Learned estimates of DFT results for materials that may not exist (not calculations):

* NaErO2 (C2/c), magnesium-on-erbium substitution: ML-DD-RSH-CAM (remark: further charges may be stable; 4f levels left out) (+1/0) donor level above the valence band 1.48 eV